Estimated by a model fitted to DFT

beta-Ga2O3 (C2/m), Al at a site normally held by Ga with C at an interstitial site as its nearest neighbour / estimated HSE06 / E_B (neutral) 0.08 eV
magnesium oxide, vanadium in an interstitial position paired with Sc replacing Mg / surrogate hybrid DFT (HSE06) / binding energy for Sc<sub>Mg</sub><sup>+</sup> + vanadium<sub>i</sub><sup>3+</sup> → (Sc<sub>Mg</sub>-vanadium<sub>i</sub>)<sup>4+</sup> (isolated defects minus complex) -1.41 eV
2H-MoS2 (P63/mmc), C on Mo's site next to Sc on Mo's site / ML-predicted HSE06 / binding energy (positive if they attract) (between neutral defects) 0.79 eV
diamond cubic Si (Fd-3m), Pd on Si's site next to interstitial Mn / ML-predicted HSE06 / charge-conserving binding energy for Pd_Si(0) + Mn_i(+1) → Pd_Si–Mn_i(+1) 1.29 eV